ML estimates for known or invented materials (not calculations)

compound & space group & system & functional & remark & result \\
\hline
Sr2MgAg2 & P4/mbm & (101) surface & ML-r2SCAN+rVV10 & - & WF 2.8 eV \\
Mg3Sc6P4W22 & C2/c & (001) surface & ML-r2SCAN+rVV10 & - & WF 3.6 eV \\
CuSi & F-43m & (210) surface & ML-r²SCAN & - & γ_surf 0.8 J/m^2 \\
RuAl(110) in contact with Y2SiO5(001) & - & - & ML-r2SCAN+rVV10 with HSE06 band edges & - & electron Schottky barrier 3.2 eV \\
triclinic CaGe2O5(10-1) covered by monoclinic Ag2SiS3(001) & - & - & ML-r2SCAN+rVV10 & this method failed a lab check & work of separation per unit area 0.7 J/m^2 \\
post-perovskite CaPtO3(001)/cubic ZrO2(111) interface, fit 2 & - & - & ML-r2SCAN+rVV10 with HSE06 band edges & - & valence band lineup (film measured from the substrate) 1.2 eV \\
Ag3Sb on ZnS(110) & - & - & ML-r²SCAN & - & γ_int 0.8 J/m^2 \\
CoAg2PO4 & R3m & - & ML-r2SCAN+rVV10 & - & predicted band gap 0.5 eV \\